Ca₃Be₃N₄ in Im3̄m, N vacancy diffusion, path: the easiest by ML-r²SCAN on a learned potential's paths → diffusion barrier 1.9 eV
Sr₅Ge₆ in Cmmm, Ge vacancy diffusion, path: the easiest by ML-r²SCAN on a learned potential's paths → diffusion barrier 1.1 eV
Ca₂VNi₁₂O₁₅ in P1, Ca vacancy diffusion, ion charge: 2, path: the easiest by ML-r²SCAN on a learned potential's paths → diffusion barrier 1.7 eV
indium phosphide in P6₃mc, Inᵢ migration, ion charge: 3, path: the easiest by ML-r²SCAN on a learned potential's paths → diffusion barrier 0.7 eV
C₉H₁₁NOS in P1̄, Oᵢ migration, path: the easiest by ML-r²SCAN on a learned potential's paths → diffusion barrier 0.7 eV
ordered In₀.₅Al₀.₅P in I4̄2d, Alᵢ migration, ion charge: 3, path: the easiest by ML-r²SCAN on a learned potential's paths → diffusion barrier 1.5 eV
ordered Ga₀.₅Al₀.₅N in P3m1, Al vacancy diffusion, ion charge: 3, path: the easiest by ML-HSE06 on a learned potential's paths → diffusion barrier 2.4 eV
Cu₂CTe₃ in P2₁/m, C vacancy diffusion, path: the easiest by ML-r²SCAN on a learned potential's paths → diffusion barrier 1.4 eV
BaMg9Ag2 in I41/amd, Mg migration by the vacancy mechanism, path: the easiest by ML-r²SCAN on a learned potential's paths → diffusion barrier 0.5 eV
ordered InAs₀.₅P₀.₅ in P4̄m2, In vacancy diffusion, ion charge: 3, path: the easiest by ML-r²SCAN on a learned potential's paths → diffusion barrier 1.6 eV
BaCoPaO₅ in P4₂/m, O vacancy diffusion, ion charge: -2, path: the easiest by ML-r²SCAN+U on a learned potential's paths → diffusion barrier 0.6 eV
La3NiAlS7 in P63, S migration by the vacancy mechanism, charge: -2, path: the easiest by ML-r²SCAN on a learned potential's paths → diffusion barrier 1.1 eV
Mg₈ZnGa₃Si₈Ru₂₀ in P4/mbm, Si vacancy diffusion, path: the easiest by ML-r²SCAN on a learned potential's paths → diffusion barrier 2.0 eV
Y₂FeIr₂ in Immm, Fe vacancy diffusion, path: the easiest by ML-r²SCAN on a learned potential's paths → diffusion barrier 1.4 eV
CaNi4B4 in P42/n, B migration by the interstitial mechanism, path: the easiest by ML-r²SCAN on a learned potential's paths → diffusion barrier 0.8 eV
Ba₂MgS₃ in C2/c, Mg vacancy diffusion, ion charge: 2, path: the easiest by ML-HSE06 on a learned potential's paths → diffusion barrier 2.0 eV
NaCuPO4 in P21/c, O migration by the interstitial mechanism, path: the easiest by ML-r²SCAN on a learned potential's paths → diffusion barrier 0.7 eV
Ba₄GeS₅ in I4, Ba vacancy diffusion, ion charge: 2, path: the easiest by ML-HSE06 on a learned potential's paths → diffusion barrier 1.0 eV
YPt in Cmcm, Pt migration by the vacancy mechanism, path: the easiest by ML-r²SCAN on a learned potential's paths → diffusion barrier 1.4 eV
zinc oxide in Fm3̄m, Znᵢ migration, ion charge: 2, path: the easiest by ML-HSE06 on a learned potential's paths → diffusion barrier 0.2 eV
Bi₁₆Zr₇SiO₄₀ in Cm, Siᵢ migration, ion charge: 2, path: the easiest by ML-r²SCAN on a learned potential's paths → diffusion barrier 1.7 eV
CdTe in I-4m2, Cd migration by the interstitial mechanism, charge: 2, path: the easiest by ML-r²SCAN on a learned potential's paths → diffusion barrier 0.4 eV
Ca₃PoO₆ in R3̄, Ca vacancy diffusion, ion charge: 2, path: the easiest by ML-HSE06 on a learned potential's paths → diffusion barrier 1.2 eV
Mn₂Ru₇O₁₆ in P222₁, Mn vacancy diffusion, ion charge: 2, path: the easiest by ML-HSE06 on a learned potential's paths → diffusion barrier 1.2 eV